Compound; Space group; Case; Functional; Remark; Result
rhombohedral Sc2HfC2; R-3m, rhombohedral; -; ML-r2SCAN; -; predicted band gap 0.00 eV
monolayer PdSe2 on Cr(110); -; -; ML-r2SCAN+rVV10 with HSE06 band edges; this method failed a lab check; φ_Bn 1.14 eV
interface between cobalt and germanium (001); -; -; ML-r2SCAN; -; interface energy E_int 1.72 J m⁻²
HfNi/a-HfSiO4, with 7 interfacial O atoms per nm²; -; -; ML-r2SCAN; "a learned potential made the glass; this method failed a lab check"; effective workfunction Φ_eff 4.13 eV
monoclinic ThSiSeS3; C2, monoclinic; -; ML-r2SCAN; -; average lattice thermal conductivity κ_L at room temperature without isotope scattering (Boltzmann transport equation, r2SCAN) 1.68 W/(m K)
melt-quenched amorphous Se-As-Ge-Te (29 at.% As, 18 at.% Ge and 12 at.% Te, balance Se); -; -; ML-r2SCAN+D3; a learned potential made the glass; formation energy per atom (ΔE_f) -0.04 eV atom⁻¹
monoclinic Sr3LaWN5; P2_1/m, monoclinic; V_N defect; ML-HSE06; further charges may be stable; (0/1−) CTL above the VBM 2.66 eV
tetragonal zinc cyanamide; I-42d, tetragonal; -; ML-r2SCAN, quasi-harmonic to first order; -; average linear CTE at room temperature (r2SCAN) 2.0 ppm/°C